Output of a DFT surrogate for real and hypothetical materials.

When InSeF (space group P-6m2, no. 187) is calculated with ML-DFT (r2SCAN), the average electron effective mass is 0.181 m_0.

We ran ML-r2SCAN+rVV10 on TaC10Si2H10Cl4 (space group C2/m) and found that its average electron effective mass is 5.2 m_0.